Task: estimate the ML-hybrid DFT (HSE06) result for KLaMnTe3 in Cmcm.
Answer: predicted band gap 2.32 eV

Q: What does ML-hybrid DFT (HSE06) give for strontium calcium iodide (Sr2CaI6) in C2/m?
A: The predicted band gap is 4.59 eV.

Q: What does ML-HSE06 with spin-orbit coupling give for Si(SeO3)2 in P2_1/c?
A: The predicted band gap is 6.22 eV.

Task: estimate the ML-hybrid DFT (HSE06) result for ruthenium scandium nitride (RuSc3N2) in P6_3/mmc.
Answer: predicted band gap 0.00 eV

Task: estimate the ML-hybrid DFT (HSE06) result for calcium potassium uranium chloride (CaK2UCl8) in Pmmm.
Answer: predicted band gap 3.19 eV

Q: What does ML-hybrid DFT (HSE06) give for Ir2MoGa in I4/mmm?
A: The predicted band gap is 0.00 eV.

Task: estimate the ML-hybrid DFT (HSE06) result for Cr6AgTe4S4 in R-3.
Answer: predicted band gap 0.00 eV

Q: What does ML-hybrid DFT (HSE06) give for SnMnCr2(PO4)3·2H2O in C2/c?
A: The predicted band gap is 3.03 eV.

Q: What does ML-hybrid DFT (HSE06) give for Ca2WTeO8 in I-4?
A: The predicted band gap is 4.71 eV.

Task: estimate the ML-hybrid DFT (HSE06) result for TiPS in Pc.
Answer: predicted band gap 0.00 eV

Task: estimate the ML-hybrid DFT (HSE06) result for Si4H31C11N3O4 in Cm.
Answer: predicted band gap 6.30 eV

Task: estimate the ML-hybrid DFT (HSE06) result for BaSn4Te5 in P4/nmm.
Answer: predicted band gap 0.54 eV